Machine-learning estimates, not calculations

formula; functional; remark; interfacial work of separation [J m-2]
SiC2N4 (110) with a Pd3S (001) overlayer; surrogate r2SCAN+rVV10; this method failed a lab check: work of separation; 0.33
ZrRu (110) with a Mo (110) overlayer; surrogate r2SCAN+rVV10; -; 5.33